A machine-learned model estimated all of the following values to approximate the stated functional; they are not calculations or measurements. Some random noise has been added.

ML-r²SCAN | interstitial zinc at the interface between TiPt3 and Si(110) (remark: an idealized interface) | bulk-to-interface transfer energy (dopant energy at the best interface site minus that in the semiconductor) | -2.5 eV
The ML-r²SCAN functional places the interfacial segregation energy for the Nb3Ge (A15)/Si(111) interface with one niobium atom in an interstitial position (remark: an idealized interface) at about -2.8 eV.
ML-HSE trapping energy (energy released when the neutral cluster binds one more neutral interstitial) for the defect in Si made by adding one niobium atom in an interstitial position to a single AlV defect: 2.5 eV.
The entry for a calcium substitutional on gallium next to niobium in an interstitial position in CuAu-type GaInAs2 (alloy in an ordered configuration) records the ML-HSE E_bind (neutral defects, energy released on pairing) as 1.4 eV.
The ML-HSE value of the binding energy (positive if they attract) (between neutral defects) for an Al–Co defect pair (Al_i–Co_Ge) in zinc-blende Si0.5Ge0.5 (F-43m, No. 216, ordered alloy phase) is 3.03 eV.
For a system consisting of the Os(0001)/rutile-structured TiO2(100) junction incorporating manganese at an areal density of 7.4 nm^-2 (remark: not checked against measurements), the ML-r²SCAN work of separation (relaxed, with the impurity staying on whichever surface gives the lower energy) is about 1.8 J m-2.
Modelling the Al(001)/Al-terminated AlB2(0001) interface after the addition of chlorine at 3/4 monolayer coverage (remark: not checked against measurements) with ML-r²SCAN, one finds that the interfacial work of separation is about 0.0 J m-2.
Property: binding energy of the complex for neutral defects (energy cost of separating the pair); system: Na at the Si position next to W at the Ge position (Na_Si–W_Ge) in zinc-blende SiGe (F-43m, #216, ordered alloy); ML-HSE value: 1.4 eV.
What does ML-HSE give for the E_b for neutral pair from neutral constituents (positive means attraction) of Br on Sb's site next to interstitial Li in zinc-blende GaSb (F-43m)? about 0.45 eV.
This section concerns a single tantalum interstitial at the interface that Si(001) forms with HfIr3 (remark: an idealized interface), whose interface segregation energy in ML-r²SCAN is about -3.39 eV.
The ML-HSE data give the E_bind (neutral defects, positive means attraction) for Ag replacing Si neighboring P replacing Si in zinc-blende SiGe (F-43m, cubic, ordered alloy phase) as 1.36 eV.
